Predictions of a model fitted to DFT (not simulated directly).

According to ML-r²SCAN+rVV10, AgTe2I in bilayer form (remark: this method failed a lab check) has a work of adhesion of 0.316 J/m^2.

At the ML-r²SCAN+rVV10 level, In2Te5 in bilayer form (remark: this method failed a lab check) shows a work of adhesion of 0.283 J/m^2.

At the ML-r²SCAN+rVV10 level, PtI2 in bilayer form (remark: this method failed a lab check) shows a work of adhesion of 0.313 J/m^2.

At the ML-r²SCAN+rVV10 level, bilayer LaHBr2 (remark: this method failed a lab check) shows a work of adhesion of 0.212 J/m^2.

At the ML-r²SCAN+rVV10 level, Ta2CuS4 in bilayer form (remark: this method failed a lab check) shows a work of adhesion of 0.400 J/m^2.

According to ML-r²SCAN+rVV10, CrAgP2S6 in bilayer form (remark: this method failed a lab check) has a work of adhesion of 0.252 J/m^2.

According to ML-r²SCAN+rVV10, YHCl in bilayer form (remark: this method failed a lab check) has a work of adhesion of 0.227 J/m^2.

According to ML-r²SCAN+rVV10, bilayer TlSiSe3 (remark: this method failed a lab check) has a work of adhesion of 0.280 J/m^2.